Predictions of a model fitted to DFT for known or invented materials

ML-DFT (r2SCAN) run on monoclinic Ag2ZrBa4F12 (space group No. 8) (remark: without LO-TO splitting) finished: maximum zone-center phonon frequency (no LO-TO splitting) = 470 cm-1
ML-DFT (r2SCAN) run on NbSn2Hg3Se9 (space group P1) finished: intrinsic resistivity at 300 K = 165 micro-ohm cm
ML-DFT (r2SCAN) run on tetragonal ZnAg2V(102) slab (space group No. 123) finished: r²SCAN adsorption energy of O = -1.71 eV
ML-hybrid DFT (HSE06) run on Y2HfRh3 (space group P-3m1) finished: estimated Eg = 0.00 eV